* SrTi₀.₂₅Ge₀.₇₅O₃/SrHf₀.₂₅Sn₀.₇₅O₃ heterostructure, coherently strained to (001)-oriented AgTaO₃: an ML model of a dielectric-dependent hybrid with spin–orbit coupling (remark: this method failed a lab check) electron barrier from the first layer into the second 0.81 eV
* LaScO3/SrSnO3 on AgNbO3(001): an ML model of a dielectric-dependent hybrid with spin–orbit coupling (remark: this method failed a lab check) electron barrier from the first layer into the second -2.41 eV
* β-(In₀.₁₂₅Ga₀.₈₇₅)₂O₃/β-AlIn₀.₂₅Ga₀.₇₅O₃ heterostructure, coherently strained to (2̄01)-oriented β-Ga₂O₃: an ML model of a dielectric-dependent hybrid with spin–orbit coupling (remark: this method failed a lab check) electron barrier from the first layer into the second 0.66 eV
* BaTi₀.₅Ge₀.₅O₃/Ba₀.₅Sr₀.₅TiO₃ heterostructure, coherently strained to (001)-oriented NdScO₃: an ML model of a dielectric-dependent hybrid with spin–orbit coupling (remark: this method failed a lab check) electron barrier from the first layer into the second -0.77 eV
* β-AlGaO₃/β-(Al₀.₇₅Ga₀.₂₅)₂O₃ heterostructure, coherently strained to (2̄01)-oriented β-Al₀.₅In₀.₂₅Ga₁.₂₅O₃: an ML model of a dielectric-dependent hybrid with spin–orbit coupling (remark: this method failed a lab check) electron barrier from the first layer into the second 0.37 eV
* Ba₀.₅Sr₀.₅ZrO₃/KTaO₃ heterostructure, coherently strained to (001)-oriented BiSc₀.₇₅In₀.₂₅O₃: an ML model of a dielectric-dependent hybrid with spin–orbit coupling (remark: this method failed a lab check) electron barrier from the first layer into the second -1.56 eV
* β-(Al₀.₃₇₅Ga₀.₆₂₅)₂O₃/β-Al₀.₅In₀.₅GaO₃ heterostructure, coherently strained to (2̄01)-oriented β-Ga₂O₃: an ML model of a dielectric-dependent hybrid with spin–orbit coupling (remark: this method failed a lab check) electron barrier from the first layer into the second -0.49 eV
* CaZrO₃/KNbO₃ heterostructure, coherently strained to (001)-oriented BaSn₀.₂₅Ti₀.₇₅O₃: an ML model of a dielectric-dependent hybrid with spin–orbit coupling (remark: this method failed a lab check) electron barrier from the first layer into the second -2.77 eV
* β-Al0.75Ga1.25O3/β-Al1.25Ga0.75O3 on β-In0.5Ga1.5O3(−201): an ML model of a dielectric-dependent hybrid with spin–orbit coupling (remark: this method failed a lab check) electron barrier from the first layer into the second 0.43 eV
* SrTiO3/LaAl0.25Lu0.75O3 on PbZr0.5Sn0.5O3(001): an ML model of a dielectric-dependent hybrid with spin–orbit coupling (remark: this method failed a lab check) electron barrier from the first layer into the second 3.13 eV
* YAl₀.₅Sc₀.₅O₃/KTa₀.₇₅Nb₀.₂₅O₃ heterostructure, coherently strained to (001)-oriented K₀.₅Ag₀.₅TaO₃: an ML model of a dielectric-dependent hybrid with spin–orbit coupling (remark: this method failed a lab check) electron barrier from the first layer into the second -3.08 eV
* SrZr₀.₂₅Hf₀.₇₅O₃/BaZr₀.₅Sn₀.₅O₃ heterostructure, coherently strained to (001)-oriented BiIn₀.₇₅Lu₀.₂₅O₃: an ML model of a dielectric-dependent hybrid with spin–orbit coupling (remark: this method failed a lab check) electron barrier from the first layer into the second 0.27 eV
* CaZrO₃/Sr₀.₅Pb₀.₅Sn₀.₇₅Ge₀.₂₅O₃ heterostructure, coherently strained to (001)-oriented YScO₃: an ML model of a dielectric-dependent hybrid with spin–orbit coupling (remark: this method failed a lab check) electron barrier from the first layer into the second -2.30 eV
* PbZr₀.₂₅Ti₀.₇₅O₃/Ba₀.₅Sr₀.₅HfO₃ heterostructure, coherently strained to (001)-oriented SrTiO₃: an ML model of a dielectric-dependent hybrid with spin–orbit coupling (remark: this method failed a lab check) electron barrier from the first layer into the second 2.13 eV
* Sr₀.₅Ca₀.₅ZrO₃/LaAlO₃ heterostructure, coherently strained to (001)-oriented SrTiO₃: an ML model of a dielectric-dependent hybrid with spin–orbit coupling (remark: this method failed a lab check) electron barrier from the first layer into the second -0.18 eV
* β-Al1.25In0.25Ga0.5O3/β-Al0.5In0.25Ga1.25O3 on β-Ga2O3(010): an ML model of a dielectric-dependent hybrid with spin–orbit coupling (remark: this method failed a lab check) electron barrier from the first layer into the second -0.52 eV